Estimated by a model fitted to DFT

Crystal & Symmetry & System & Theory & Result \\
\hline
beta-Si3N4 & P63/m & C on Si's site next to K on Si's site & estimated HSE06 & binding energy (positive if they attract) (C_Si(+1) + K_Si(+1) → C_Si–K_Si(+2)) 1.91 eV \\
beta-Ga$_{2}$O$_{3}$ & #12 & Br at the O position neighboring an interstitial F atom & ML-HSE06 & binding energy (positive if they attract) (Br_O(+1) + F_i(+1) → Br_O–F_i(+2)) 0.12 eV \\
monoclinic ZrHfO$_{4}$ & #7 & Zr vacancy neighboring the Zr vacancy, an ordered alloy & ML-estimated HSE06 & binding energy (positive if they attract) (Fermi level at the host's own trapped hole's level) 1.46 eV \\
monoclinic ZrO2 & P21/c & C on O's site next to Sn on Zr's site & estimated HSE06 & binding energy (positive if they attract) (C_O(-2) + Sn_Zr(0) → C_O–Sn_Zr(-2)) 0.89 eV \\
rutile SnO$_{2}$ & - & Si at the Sn position neighboring W at the Sn position & surrogate HSE06 & binding energy (positive if they attract) (between neutral defects) 0.14 eV \\
4H-SiC & #186 & Sn at the Si position neighboring an interstitial O atom & estimated HSE06 & binding energy (positive if they attract) (Sn_Si(0) + O_i(+1) → Sn_Si–O_i(+1)) -0.1 eV \\
wurtzite AlN & P63mc & Be on Al's site next to P on Al's site & surrogate HSE06 & binding energy (positive if they attract) (Fermi level at the conduction band's bottom) -0.59 eV \\
wurtzite BeO & #186 & W at the Be position neighboring Zr at the Be position & ML-estimated HSE06 & binding energy (positive if they attract) (Fermi level at the valence band's top) -3.22 eV \\
cubic diamond (C) & - & Be on a lattice site neighboring an interstitial Co atom & surrogate HSE06 & binding energy (positive if they attract) (Fermi level at mid-gap) 3.57 eV \\
Si & - & Au on a lattice site neighboring Mg on a lattice site & surrogate HSE06 & binding energy (positive if they attract) (Au_Si(+1) + Mg_Si(0) → Au_Si–Mg_Si(+1)) 2.06 eV \\
zinc-blende ZnS & - & O at the S position neighboring an interstitial Co atom & estimated HSE06 & binding energy (positive if they attract) (O_S(0) + Co_i(-1) → O_S–Co_i(-1)) 0.51 eV \\
bixbyite In$_{2}$O$_{3}$ & - & C at the O position neighboring an interstitial Cu atom & ML-estimated HSE06 & binding energy (positive if they attract) (C_O(+2) + Cu_i(+1) → C_O–Cu_i(+3)) -0.03 eV \\
hafnon (HfSiO$_{4}$) & - & Sn at the Hf position neighboring Y at the Si position & estimated HSE06 & binding energy (positive if they attract) (Sn_Hf(0) + Y_Si(+1) → Sn_Hf–Y_Si(+1)) 0.51 eV \\
m-HfO$_{2}$ & - & Li at the Hf position neighboring the Hf vacancy & ML-HSE06 & binding energy (positive if they attract) (Fermi level at the host's own trapped hole's level) 0.1 eV \\
CuAu-I ordered GaInAs$_{2}$ & - & interstitial Fe atom neighboring an interstitial Fe atom, an ordered alloy & ML-HSE06 & binding energy (positive if they attract) (Fe_i(0) + Fe_i(+1) → Fe_i–Fe_i(+1)) 0.27 eV \\
GaP & - & Be at the Ga position neighboring O at the P position & estimated HSE06 & binding energy (positive if they attract) (Be_Ga(-1) + O_P(-1) → Be_Ga–O_P(-2)) 0.02 eV \\